Estimated by a model fitted to DFT

We ran estimated HSE06 on the C_Si-Sb_C complex in 4H-SiC (space group P63mc) and found that its binding energy of the pair in charge state +2 is 1.88 eV. We ran surrogate HSE06 on Y on Al's site next to interstitial H in α-Al2O3 (remark: shallow levels aren't counted) and found that its +1/-1 level, VBM-referenced is 5.42 eV.